Estimated by a model fitted to DFT

formula	functional	remark	result
hexagonal BaAg₅(112̄1) on a rhombohedral Ti₂O₃(112̄0) substrate	ML-r²SCAN+rVV10	-	work of interfacial separation 0.9 J m-2
I4/mmm TaNi2(001) on I4/mmm Pt2Si(112)	ML-r²SCAN+rVV10	-	work of interfacial separation 3.9 J m-2
tetragonal PdHg(101) on a hexagonal MnAs(101̄0) substrate	ML-r²SCAN+rVV10	-	work of interfacial separation 1.5 J m-2
hexagonal Pr(0001) on a rutile IrO₂(110) substrate	ML-r²SCAN+rVV10	-	work of interfacial separation 5.1 J m-2
Immm Ti3B4(001) on I41/amd HfSiO4(100)	ML-r²SCAN+rVV10	this method failed a lab check: work of separation	work of interfacial separation 1.5 J m-2
Fd-3m Pd13Te3(111) on P4/mmm NbRu(111)	ML-r²SCAN+rVV10	-	work of interfacial separation 4.8 J m-2
oP₁₀-CrB₄(001) on an orthorhombic GdAlO₃(110) substrate	ML-r²SCAN+rVV10	this method failed a lab check: work of separation	work of interfacial separation 2.1 J m-2
monoclinic Pd₇Se₂(100) on a zircon-type CaCrO₄(110) substrate	ML-r²SCAN+rVV10	this method failed a lab check: work of separation	work of interfacial separation 0.6 J m-2
hexagonal HfB₂(101̄1) on a hexagonal YCu₅(112̄1) substrate	ML-r²SCAN+rVV10	-	work of interfacial separation 3.4 J m-2
P21212 Pd7Se4(110) on R-3m LiRhO2(0001)	ML-r²SCAN+rVV10	this method failed a lab check: work of separation	work of interfacial separation 0.9 J m-2
cubic K₂PdCl₆(111) on a CaFe2O4-type SrY₂O₄(100) substrate	ML-r²SCAN+rVV10	-	work of interfacial separation 0.6 J m-2
Pm-3m HoMg(100) on P-1 HfZrO4(001) [baddeleyite (001)]	ML-r²SCAN+rVV10	this method failed a lab check: work of separation	work of interfacial separation 3 J m-2
hexagonal Ru₇B₃(101̄0) on a hexagonal CdS(112̄0) substrate	ML-r²SCAN+rVV10	this method failed a lab check: work of separation	work of interfacial separation 1.7 J m-2
cubic TiW(110) [bcc (110)] on a cubic CoSi₂(110) substrate	ML-r²SCAN+rVV10	-	work of interfacial separation 4.8 J m-2
P-62m TaN(10-11) on Pnma PtGe(011)	ML-r²SCAN+rVV10	-	work of interfacial separation 2.2 J m-2
tetragonal TaO₂(101) on an orthorhombic AlGaN₂(100) [wurtzite (11-20)] substrate	ML-r²SCAN+rVV10	this method failed a lab check: work of separation	work of interfacial separation 3.1 J m-2
δ-Ni₂Si(101) on a trigonal Sb₂Te(0001) substrate	ML-r²SCAN+rVV10	-	work of interfacial separation 1.5 J m-2
Fm-3m NbC(100) on P6322 Ni3N(0001)	ML-r²SCAN+rVV10	-	work of interfacial separation 3.5 J m-2
cubic MgAg(100) on a C15 HfMo₂(100) substrate	ML-r²SCAN+rVV10	-	work of interfacial separation 3.1 J m-2
Pa-3 PdSb2(100) on C2/m CuAl(001)	ML-r²SCAN+rVV10	-	work of interfacial separation 1.7 J m-2
SiC(101̄0) (4H type)/Na(110) interface	ML-r²SCAN+rVV10	this method failed its lab check	work of separation (WoS) 1.6 J m-2
Pnma Nb2C(201) on Fm-3m TiN(100)	ML-r²SCAN+rVV10	-	work of interfacial separation 3.3 J m-2
F-43m ScPdSb(110) on Pa-3 ZnSe2(110)	ML-r²SCAN+rVV10	-	work of interfacial separation 1.9 J m-2
P63/mmc Cd(10-10) on Fm-3m Pb(100)	ML-r²SCAN+rVV10	-	work of interfacial separation 0.9 J m-2